Estimates from a network trained on simulations for known or invented materials (not simulated directly).

1. Al<sub>3</sub>Pd<sub>2</sub>Ti<sub>3</sub> (Pmmm, no. 47): ML-r²SCAN incompressibility 137 GPa
2. Ir<sub>2</sub>Sn<sub>3</sub>Al<sub>3</sub>O<sub>9</sub> (P1, no. 1): ML-r²SCAN+rVV10 incompressibility 105 GPa
3. Mg3Fe4Ge2Si4 (Cmmm): ML-r²SCAN incompressibility 109 GPa
4. CuCo<sub>5</sub>Ge<sub>4</sub> (P4/mmm, no. 123): ML-r²SCAN incompressibility 186 GPa
5. MnSiNi<sub>7</sub>Ir<sub>4</sub> (P-6m2, no. 187): ML-r²SCAN incompressibility 245 GPa
6. ZrCu<sub>2</sub>O<sub>3</sub> (Pnna, no. 52): ML-r²SCAN+rVV10 incompressibility 91 GPa
7. Ba<sub>6</sub>As<sub>2</sub>Bi<sub>3</sub>Te (I4mm, no. 107): ML-r²SCAN+rVV10 incompressibility 30.7 GPa
8. Ag<sub>2</sub>V<sub>5</sub> (I4/mmm, no. 139): ML-r²SCAN incompressibility 130 GPa
9. RhGa<sub>12</sub>In<sub>3</sub>Mg<sub>2</sub>Y<sub>3</sub> (P4/mmm, no. 123): ML-r²SCAN incompressibility 70 GPa
10. NaZn4Ga (P-6m2): ML-r²SCAN incompressibility 58 GPa
11. Ga<sub>5</sub>Zn<sub>6</sub>Ag (Pmmm, no. 47): ML-r²SCAN incompressibility 76 GPa
12. Au<sub>4</sub>AcPt<sub>3</sub>Ge<sub>4</sub> (P-1, no. 2): ML-r²SCAN incompressibility 120 GPa
13. In<sub>2</sub>Ni<sub>9</sub>Nd (P4/mbm, no. 127): ML-r²SCAN incompressibility 155 GPa
14. HfNb2Mo (Immm): ML-r²SCAN incompressibility 168 GPa
15. Sc7V2Sb3As2 (P4/mbm): ML-r²SCAN+rVV10 incompressibility 87 GPa
16. Ni<sub>3</sub>Ga<sub>4</sub>Sc<sub>3</sub>Ge<sub>5</sub> (P2/m, no. 10): ML-GGA-PBEsol incompressibility 110 GPa
17. V5Fe(PS4)6 (P1): ML-r²SCAN+U incompressibility 30.0 GPa
18. VLa<sub>4</sub>PS<sub>8</sub> (C2/m, no. 12): ML-r²SCAN incompressibility 63 GPa
19. TlNa<sub>2</sub>BO<sub>3</sub> (Pmmn, no. 59): ML-r²SCAN incompressibility 39.6 GPa
20. Y3Mg3PtCu2 (P-1): ML-GGA-PBEsol incompressibility 68 GPa
21. Fe<sub>20</sub>In<sub>5</sub>Sc<sub>3</sub>Hf<sub>2</sub> (F-43m, no. 216): ML-r²SCAN incompressibility 123 GPa
22. K<sub>2</sub>Ge<sub>3</sub>Se<sub>4</sub> (R-3m, no. 166): ML-r²SCAN+rVV10 incompressibility 31.1 GPa
23. Ba<sub>2</sub>Rb<sub>2</sub>O<sub>3</sub> (R-3m, no. 166): ML-r²SCAN incompressibility 33.3 GPa
24. Sc<sub>3</sub>Ho<sub>2</sub>LaTe<sub>9</sub> (Cmc2<sub>1</sub>, no. 36): ML-r²SCAN incompressibility 42.1 GPa